Neural-network predictions for real and hypothetical materials:

We ran ML-r2SCAN+rVV10 on glassy 68.1Ta2O5–25.2GeO2–6.7HfO2 (mol%) (remark: a learned potential made the glass) and found that its Young's modulus (Y) is 89 GPa. When an amorphous SiO2/HfO2 gate stack with ScO_x dipole layer is calculated with ML-DFT-r2SCAN (remark: a learned potential made the glass; this method failed a lab check; the HfO2 is largely crystalline), the threshold voltage shift is -0.12 V. We ran an ML model of the study of adsorption in HSE06+D4 (starting from r2SCAN's structures) on the (110) surface of LiCoGe2 (space group Fm-3m) and found that its F adsorption energy (HSE06+D4) is -1.4 eV. We ran ML-DFT-r2SCAN on the (0001) face of SnSb3Te3 (space group P6_3/m, No. 176) and found that its ΔE_H* (r2SCAN) is 0.4 eV. When Cs3NiO4 (space group Cm, No. 8) is calculated with ML-r2SCAN, quasi-harmonic to first order, the r2SCAN-calculated average linear thermal expansivity at room temperature is 25 ppm/°C. When Pr2Al3Fe6Si4 (space group P4mm) is calculated with ML-DFT-r2SCAN, the electron-phonon resistivity at 300 K is 54 uOhm cm. We ran ML-DFT-r2SCAN on a neutral N vacancy in Ba4N5 (space group C2/m) (N-rich) and found that its formation energy is 0.8 eV. When the (001) surface of In3AsS3 (space group P21/m) is calculated with ML-RPBE, the RPBE-calculated hydrogen adsorption energy ΔE_H* is 0.5 eV. When interstitial H (H_i) in Al2MgSiN4 (space group I-42m, No. 121) (in the growth that favours it most) is calculated with ML-r2SCAN with HSE06 band edges (remark: further charges may be stable), the defect formation energy with E_F halfway between the VBM and CBM is 1.5 eV. When bilayer ThSe3 is calculated with ML-r2SCAN+rVV10 (remark: this method failed a lab check), the work of separation is 0.28 J m-2. When the (02-21) surface of AlZn3Ag20 (space group R3) is calculated with ML-DFT-r2SCAN, the work function Φ is 4.4 eV. When a Se-on-Hg antisite (Se_Hg) in HgZn4Mg2As2Se4 (space group C2, No. 5) is calculated with ML-DD-RSH-CAM (remark: further charges may be stable), the (+1/0) donor level above the valence band is 0.7 eV.